Estimates, from a fitted model

For each compound: ML-estimated thermal conductivity [W/(m K)]; ML-estimated formation enthalpy [eV/atom]; ML-estimated hardness [gigapascals]; ML-estimated Debye temperature [K]; ML-estimated incompressibility [GPa]
CoH4C2S2N2O2: 2.02 -0.48 2.10 281 16
Ru5Ga2Ge6: 3.79 -0.37 7.2 400 170
Ca1.004Mg0.982Fe0.011Mn0.003F1.4C0.6O6: 2.56 -2.0 2.97 434 60
I-42d Cu0.14Ag0.86InTe2: 1.34 -0.30 1.28 163 36
CeZn2B2: 24.7 -0.45 8.4 404 110
Pnma BeAl1.97Cr0.03O4: 26.9 -3.4 18.4 1044 240
CePr4O12: 3.46 -3.3 8.1 394 150
Ba2AsF9: 1.47 -3.4 1.57 265 43
Au0.9Ru0.1: 33.9 0.12 1.65 158 160
Cu3La3Sb4: 2.14 -0.9 4.05 283 74
P-1 Al2SiS5: 3.05 -1.2 3.00 398 51
Li3TiCu5S5: 1.44 -0.8 3.15 330 66
Hf3.8Si0.2: 14.6 -0.17 3.70 242 110
GaP0.26Sb0.74: 8.0 -0.28 5.4 300 65
CsFeVPO12S2: 1.87 -2.0 5.1 356 39
FeGa2: 3.23 -0.16 4.76 401 120
SrAgAl: 22.3 -0.28 3.23 237 49
Tl2AgH3: 14.4 0.20 0.91 139 28
Rb2YbLuF8: 1.90 -3.9 3.10 274 50
Gd3Te2Na3O12: 2.07 -2.5 5.4 410 110
MgBiTe: 1.46 -0.55 1.48 162 32
Pb1.7Bi0.001F1.3: 11.3 -1.4 1.20 143 47
EuHfF7: 2.33 -4.1 3.99 280 45
Ba3Ti2O7: 1.55 -3.4 5.9 374 100